# Approximate values from a learned model for known or invented materials

We ran ML-r2SCAN+rVV10 with HSE06 band edges on SrF₂(111) grown on KAlF₄(001), lattice match 2 and found that its valence offset (film less substrate) is -1.28 eV.
We ran ML-r²SCAN on cubic Hf₂AuSi(100) (F-43m) and found that its work function is 4.27 eV.
When Ba3Nb2O8 (R-3m) is calculated with ML-HSE06 with spin-orbit coupling, the predicted band gap is 6.06 eV.
When rhombohedral PbS₂ (lead disulfide) (R-3m) is calculated with ML-r2SCAN+rVV10, the mean lattice thermal conductivity with one isotope of each element at 300 K by the Boltzmann equation in r2SCAN is 4.3 W/(m K).
We ran ML-r2SCAN+rVV10 on orthorhombic Y₂ZrSe₅ (Cmcm) and found that its mean electron mass is 0.98 electron masses.
When N on O's site in GaTiO3 (C2/m) is calculated with ML-r2SCAN with HSE06 band edges (remark: further charges may be stable), the transition level above valence band (+1/0) is 0.68 eV.
We ran ML-r²SCAN on a film of CaAg on AlGaN₂(0001) and found that its interface energy is 0.85 J/m².
When triclinic Li₂MnNpCl₈ (P-1) is calculated with ML-r2SCAN+rVV10, the mean electron mass is 15.3 electron masses.
When tetragonal Fe₃AlN₄ (P-4m2) is calculated with ML-r²SCAN, the mean lattice thermal conductivity with one isotope of each element at 300 K by the Boltzmann equation in r2SCAN is 84 W/(m K).
We ran ML-r2SCAN+U on cubic AlTi₂O₄ (Fd-3m) (remark: without LO-TO splitting) and found that its top optical phonon is 717 cm⁻¹.
When Na₂Se(111) grown on PrCuS₂(001) is calculated with ML-r2SCAN+rVV10 with HSE06 band edges (remark: 4f levels left out), the valence offset (film less substrate) is -0.30 eV.
When Zn₀.₄₈Ge₀.₃₄Si₀.₁₃B₀.₀₅Ox glass is calculated with ML-r2SCAN+rVV10 (remark: a learned potential made the glass), the Young's modulus is 75 GPa.